Surrogate-model predictions

{"compound": "Pm-3m HoTl(100) on Fm-3m Cu(100)", "method": "ML-r²SCAN+rVV10", "work of separation W_sep [J m-2]": 2.88}
{"compound": "cubic SrMg (110) grown on tetragonal Ti₅Se₄ (110)", "method": "ML-r²SCAN+rVV10", "work of separation W_sep [J m-2]": 1.19}
{"compound": "Pm-3n V3Si(111) on P63/mmc Ta2GaC(0001)", "method": "ML-r²SCAN+rVV10", "work of separation W_sep [J m-2]": 4.51}
{"compound": "I-42d CuPN2(100) on Fm-3m Cs2TeBr6(111)", "method": "ML-r²SCAN+rVV10", "work of separation W_sep [J m-2]": 0.46}
{"compound": "C15 HfMo₂ (110) grown on L12 VIr₃ (110)", "method": "ML-r²SCAN+rVV10", "work of separation W_sep [J m-2]": 6.42}
{"compound": "Pb (001)/LaAlO₃ (101̄0) (rhombohedral perovskite structure) stack", "method": "ML-r²SCAN+rVV10", "remark": "this method failed a lab check: a work of adhesion's change between two substrates", "work of separation W_sep [J m-2]": 0.49}
{"compound": "Pm-3m PrMg(111) on P4/mmm TaRu(110)", "method": "ML-r²SCAN+rVV10", "work of separation W_sep [J m-2]": 2.9}
{"compound": "hexagonal Mg (101̄1) grown on tetragonal FeNi (001)", "method": "ML-r²SCAN+rVV10", "work of separation W_sep [J m-2]": 2.42}
{"compound": "cubic Ca₃SnO (100) grown on cubic CsCl (110)", "method": "ML-r²SCAN+rVV10", "work of separation W_sep [J m-2]": 0.39}
{"compound": "orthorhombic GeAsSe (001) grown on cubic BaS (100)", "method": "ML-r²SCAN+rVV10", "work of separation W_sep [J m-2]": 0.37}
{"compound": "c-BN (110) grown on cubic Sc₄C₃ (110)", "method": "ML-r²SCAN+rVV10", "work of separation W_sep [J m-2]": 2.15}
{"compound": "cubic TiIr₃ (100) grown on cubic ZrRh₃ (100)", "method": "ML-r²SCAN+rVV10", "work of separation W_sep [J m-2]": 6.6}